Crystal  Space group  System  Functional  Remark  Result
monoclinic BaSi7N10  Pc, no. 7  C-for-N substitution, in the growth regime where the defect forms most readily  ML-r2SCAN with HSE06 band edges  further charges may be stable  formation energy in the -1 charge state with the Fermi level at the valence band maximum 3.9 eV
orthorhombic Y4Te3  Cmmm, no. 65  neutral vacancy on the Y sublattice, μ_Y at the Y-rich limit  ML-r²SCAN  -  ΔM_tot 0.0 μ_B
tetragonal Ti6Fe10Co11Cu  P4/nmm, no. 129  -  ML-r²SCAN  -  stiffness matrix element C12 106 GPa
rhombohedral Bi5Al3Br12  R-3c, no. 167  -  ML-r2SCAN+rVV10  -  hole effective mass along [001] 6 mₑ